Rough figures, taken from calculations and perturbed at random.

Property: migration energy (Em) parallel to [0 1 0]; system: H migration by the interstitial mechanism in InGaAs2 (P-4m2, ordered zinc-blende, charge +1); approximate HSE06 hybrid DFT value: about 0.13 eV.
For Bi migration by the vacancy mechanism in SiC (P63mc, 4H, on Si's site, paired with a vacancy of Si, charge -2, unpaired electrons: 1), the approximate r2SCAN meta-GGA three-dimensional diffusion barrier (upper limit) is 3.88 eV.
Note on In substituting for Ge in plane 2 (site 3, 2 Ge and 2 Si neighbors) at the a-Ti₀.₅₀(Si,Ge)0.50/Si₀.₅Ge₀.₅ interface, sample 5: change in electron Schottky barrier height with approximate r2SCAN (Ansatz, unrelaxed, spin orbit: False) is 0.60 eV.
For a system consisting of Cu(110) grown on KNO₃(11-20) (remark: this method failed a lab check: work of separation), the approximate r2SCAN+rVV10 work of separation is 0.7 J m-2.
For a system consisting of migration of the F_O–Vac_O pair in β-Ga₂O₃ (q=+3) (remark: The guest and the vacancy have formal charges of one sign, so they may repel, and be kept together only by the definition), the approximate r2SCAN meta-GGA highest TS energy among impurity hops is about 1.83 eV.
What does approximate r2SCAN meta-GGA give for the upper limit of the migration energy within the (0 0 1) plane of diffusion of interstitial As in rutile GeO₂ (q=+5)? about 2.54 eV.
At the approximate r2SCAN meta-GGA level, the band offset shift (GaAs − Ge) for Sn in place of Ge at the interface of GaAs on Ge(001) (1.55×10¹⁴ per cm²) is about -0.02 eV.
Approximate r2SCAN+rVV10 with HSE06 band edges | W₀.₂₅Mo₀.₇₅Te₂/MoS₂ bilayer (remark: this method failed a lab check: barrier for holes) | valence-band edge of the bottom layer above that of the top layer | -1.02 eV
What does approximate r2SCAN meta-GGA give for the dopant energy at the interface relative to that in bulk GaAs of Ge substituting for Al or Ga at the Al₀.₅Ga₀.₅As/GaAs(001) interface (0.78 x 10^14 cm^-2)? about 0.02 eV.
For reference, the approximate HSE06 hybrid DFT complex binding energy (> 0 is attractive) for neutral defects for the Sn_Hf-Hᵢ complex in monoclinic HfO₂ (P2₁/c, #14) is 1.29 eV.
Property: conduction-band edge of the film above that of the substrate; system: BeS(110)/AlF₃(10-14); approximate r2SCAN+rVV10 with HSE06 band edges value: -1.6 eV.
The approximate HSE06 hybrid DFT functional places the charge-state transition level (-1/0) under the CBM for the Si_Zr-Y_Zr complex in baddeleyite (ZrO₂) at about 4.3 eV.
The predicted Schottky barrier Φp for a Li(110) contact on ThOTe(001) (remark: this method failed a lab check: a barrier's change between two metals on one substrate), using approximate r2SCAN+rVV10 with HSE06 band edges, is 1.08 eV.
For migration of the Fe_B–Vac_B pair in zinc-blende BAs (q=-3, unpaired electrons: 1) (remark: If the spin changes on the way, to 3 unpaired electrons, the barrier in r2SCAN could be as low as 2.51 eV; In HSE06 the form with 3 unpaired electrons is 0.38 eV lower, and its own barrier is 2.86 eV; In r2SCAN, in the smaller cell, this record's own spin lies at only 2.30 eV at the highest saddle of the path with 3 unpaired electrons), we find the approximate r2SCAN meta-GGA energy barrier for three-dimensional migration to be about 3.16 eV.
The approximate r2SCAN meta-GGA data give the charge-state transition level (-3/-2) referenced to the VBM for the Ge_Si-Vac_N complex in beta-Si₃N₄ as about 4.26 eV.
Approximate HSE06 hybrid DFT puts the charge-state transition level (-1/+1) under the CBM for a Hᵢ center in sphalerite ZnSe at about 0.6 eV.
